Calculated results with some random noise added

1. 4H-CSi, gallium-for-silicon substitution complexed with a beryllium-for-silicon substitution (Ga_Si–Be_Si): approximate HSE06 transition level ε(2-/3-) measured from the VBM 2.4 eV
2. GaInO4Zn [P2/m], zinc-on-gallium antisite complexed with a nitrogen-for-oxygen substitution (Zn_Ga–N_O), ordered mixed crystal: approximate HSE06 (remark: the host may rearrange around N_O–Zn_Ga(+2)) transition level ε(2+/1-) measured from the VBM 1.82 eV
3. baddeleyite-type HfO2, silicon-for-hafnium substitution complexed with a sulfur-for-oxygen substitution (Si_Hf–S_O): approximate HSE06 (remark: some electrons of S_O–Si_Hf(-2) may be the host's own; a level of S_O–Si_Hf may be missing) transition level ε(0/2-) measured from the VBM 5.04 eV
4. alpha-Al2O3 [R-3c], Ge on Al's site next to Zn on Al's site: approximate HSE06 transition level ε(1+/0) measured from the VBM 0.36 eV
5. monoclinic O2Zr [P2_1/c], titanium-for-zirconium substitution complexed with a nitrogen-for-oxygen substitution (Ti_Zr–N_O): approximate HSE06 (remark: N_O–Ti_Zr(+5) may not be converged) transition level ε(5+/4+) measured from the VBM 1.16 eV